Surrogate-model predictions

ML-r²SCAN run on La8NiRuRh2 [P2/m] finished: wavelength of the dip in R(λ) = 472 nm
ML-r²SCAN run on ZrW3Cr4 [P4bm] finished: Poisson's ratio = 0.303